compound; space group; system; functional; remark; result
AgGaRh2Te4; P4/mbm; -; ML-r2SCAN+rVV10; -; predicted band-gap energy 0.00 eV
Tl2Ag2GeTe4; Pm; neutral Ag-site vacancy, under silver-rich conditions; ML-r2SCAN; -; formation enthalpy 0.38 eV
Dy4Te3S4; C2/m; -; ML-r2SCAN+rVV10; -; K0 57 GPa
uranous silicate; I4_1/amd; -; ML-HSE06; -; high-frequency dielectric constant 3.83
InP0.5625As0.4375/Ga0.125In0.875P on a (001) InP substrate; -; -; ML-HSE06 with spin–orbit coupling; this method failed a lab check; ΔEc (second layer relative to the first layer) 0.22 eV
Ta2AlZn2GaSn2; Immm; -; ML-r2SCAN; -; K0 127 GPa
CdAlAsS; P-1; As-on-S antisite defect; ML-DD-RSH-CAM; further charges may be stable; acceptor ionization energy (0/−) 0.78 eV
GaN–a-SnO1.22N0.52 interface; -; -; ML-r2SCAN with hybrid band edges; "a learned potential made the glass; this method failed a lab check"; electron barrier height -0.75 eV
K4Rb2Ba3Tl8Cl20; P-4m2; -; ML-r2SCAN+rVV10; without LO-TO splitting; ω_max(Γ) 199 cm-1
amorphous InHfSnAlOx (In:Hf:Sn:Al = 60:23:13:4); -; -; ML-r2SCAN+rVV10; a learned potential made the glass; formation energy per atom -2.31 eV per atom
SrYAuTe2S; Cmcm; P atom occupying a S lattice site, at the chemical potential limit most favorable to the defect; ML-r2SCAN with HSE06 band edges; further charges may be stable; E_form (EF at midgap) 1.00 eV
WAs3Si2; Pbcn; As and Si on each other's sites, charge: 0; ML-r2SCAN; -; formation energy of a pair of neighbouring anti-site defects 0.96 eV
amorphous AlScSiOx (Al:Sc:Si = 66:21:13); -; -; an ML model of a learned potential; -; ρ 3.02 g/cm^3
YFe2; I41/amd; Y and Fe on each other's sites, charge: 0; ML-r2SCAN; -; formation energy of a pair of neighbouring anti-site defects 2.16 eV
YInGa3Se5; C2/m; -; ML-r2SCAN+rVV10; -; K0 30.3 GPa
BTaO4; P-1; temperature: 300 K; ML-r2SCAN; -; monoisotopic lattice thermal conductivity 12.8 W/m-K